Estimated by a model fitted to DFT

ML-r2SCAN+rVV10 predicts that the LaMg(100)/CaAg(010) interface has an ideal work of separation (W_sep) of 1.06 J/m^2.

ML-r2SCAN+rVV10 gives the InP(110)/NaHoS2(10-14) interface an ideal work of separation (W_sep) of 0.54 J/m^2.

ML-r2SCAN+rVV10 gives Pbam Ti9Se2(010) on Pm-3m ScAl3(111) an ideal work of separation (W_sep) of 2.18 J/m^2.

ML-r2SCAN+rVV10 gives the Ta2Se(001)/BaTe2(112) interface (remark: this method failed a lab check: work of separation) an ideal work of separation (W_sep) of 0.42 J/m^2.